Formula	Symmetry	Theory	Largest spin moment within a sphere [μB]
Ti3Ga2Ir2C4	C2/m	ML-DFT-r2SCAN	0.22
MnMg6Zn	P4/mmm, No. 123	ML-DFT-r2SCAN	3.96
Mg3SeMn2O9	C2/m, No. 12	ML-r2SCAN+U	3.36
Ta2VFeSiB	R3m, No. 160	ML-DFT-r2SCAN	1.81
Ca3ZnMnO6	R-3c	ML-r2SCAN+U	2.59
Pd4CuAl5	P4/mmm, No. 123	ML-DFT-r2SCAN	0.32
Cs2Rb3CrFe2Cl14	C2, No. 5	ML-r2SCAN+U+rVV10	4.05
NiRuP	Pnma, No. 62	ML-DFT-r2SCAN	0.34